compound & symmetry & case & theory & formation energy [eV] \\
\hline
Hf$_{4}$Cs$_{2}$O$_{9}$ & C2/m, no. 12 & neutral Va$_{O}$ defect, O-rich limit & ML-r2SCAN & 6.42 \\
W$_{11}$Cu$_{21}$Se$_{4}$S$_{40}$ & P1, no. 1 & neutral Va$_{Cu}$ defect, Cu-rich limit & ML-r2SCAN & 1.16 \\
TmMo12 & Fm-3m & neutral Mo vacancy, Mo-rich & ML-r2SCAN & 2.73 \\
V$_{2}$O$_{2}$BrCl & Pmm2, no. 25 & neutral Va$_{Cl}$ defect, Cl-rich limit & ML-r2SCAN & 3.44 \\